Machine-learning estimates, not calculations

crystal, case, functional, remark, (3−/2−) level's depth below the conduction band minimum [eV]
sapphire (Al2O3), C_Al–Na_Al pair, ML-HSE, shallow levels aren't counted, 2.24